{"compound": "amorphous Se₀.₇₉Si₀.₁₂Ge₀.₀₉", "method": "ML-r2SCAN with HSE06's shift", "remark": "a learned potential made the glass; this method failed a lab check", "predicted E_Tauc [eV]": 1.73}
{"compound": "amorphous La₀.₉₃B₀.₀₇Ox", "method": "ML-r2SCAN with HSE06's shift", "remark": "a learned potential made the glass; this method failed a lab check", "predicted E_Tauc [eV]": 4.92}
{"compound": "amorphous B₀.₆₆Si₀.₃₄O₁.₆₇", "method": "ML-r2SCAN with HSE06's shift", "remark": "a learned potential made the glass; this method failed a lab check", "predicted E_Tauc [eV]": 8.12}
{"compound": "amorphous Se₀.₄₄S₀.₃₉Ga₀.₁₇", "method": "ML-r2SCAN with HSE06's shift", "remark": "a learned potential made the glass; this method failed a lab check", "predicted E_Tauc [eV]": 1.44}
{"compound": "amorphous Si40Se45Te15", "method": "ML-r2SCAN with HSE06's shift", "remark": "a learned potential made the glass; this method failed a lab check", "predicted E_Tauc [eV]": 1.97}
{"compound": "amorphous Ti₀.₅₃Si₀.₃₅Ta₀.₁₂O₂.₀₆", "method": "ML-r2SCAN with HSE06's shift", "remark": "a learned potential made the glass; this method failed a lab check", "predicted E_Tauc [eV]": 4.36}
{"compound": "amorphous Ti₀.₅₈Pb₀.₄₂O₁.₅₈", "method": "ML-r2SCAN with HSE06's shift", "remark": "a learned potential made the glass; this method failed a lab check", "predicted E_Tauc [eV]": 3.55}
{"compound": "amorphous Si₀.₅₅Zr₀.₂₄Ba₀.₂₁O₁.₇₉", "method": "ML-r2SCAN with HSE06's shift", "remark": "a learned potential made the glass; this method failed a lab check", "predicted E_Tauc [eV]": 5.80}
{"compound": "amorphous Bi₀.₆₁Al₀.₂₆Zn₀.₁₃O₁.₄₄", "method": "ML-r2SCAN with HSE06's shift", "remark": "a learned potential made the glass; this method failed a lab check", "predicted E_Tauc [eV]": 3.28}
{"compound": "amorphous Si67Zn33 oxide", "method": "ML-r2SCAN with HSE06's shift", "remark": "a learned potential made the glass; this method failed a lab check", "predicted E_Tauc [eV]": 4.63}
{"compound": "amorphous Al50Fe34B8Zr8 oxide", "method": "ML-r2SCAN with HSE06's shift", "remark": "a learned potential made the glass; this method failed a lab check", "predicted E_Tauc [eV]": 4.26}
{"compound": "amorphous zinc aluminum oxynitride (Zn₀.₅₅Al₀.₄₅O₀.₈₉₁N₀.₂₂₃)", "method": "ML-r2SCAN with HSE06's shift", "remark": "a learned potential made the glass; this method failed a lab check", "predicted E_Tauc [eV]": 3.04}
{"compound": "amorphous Mg38Hf31Al20Lu11 oxide", "method": "ML-r2SCAN with HSE06's shift", "remark": "a learned potential made the glass; this method failed a lab check", "predicted E_Tauc [eV]": 5.55}
{"compound": "amorphous silicon yttrium aluminum magnesium oxynitride (Si₀.₇₈Y₀.₁Al₀.₀₈Mg₀.₀₄O₀.₂₆₇N₁.₀₆₉)", "method": "ML-r2SCAN with HSE06's shift", "remark": "a learned potential made the glass; this method failed a lab check", "predicted E_Tauc [eV]": 4.45}
{"compound": "amorphous Sb58Te25Se17", "method": "ML-r2SCAN with HSE06's shift", "remark": "a learned potential made the glass; this method failed a lab check", "predicted E_Tauc [eV]": 0.44}
{"compound": "amorphous zirconium boron silicon oxynitride (Zr₀.₆₇B₀.₂₈Si₀.₀₅O₀.₇₄₄N₀.₇₄₄)", "method": "ML-r2SCAN with HSE06's shift", "remark": "a learned potential made the glass; this method failed a lab check", "predicted E_Tauc [eV]": 3.27}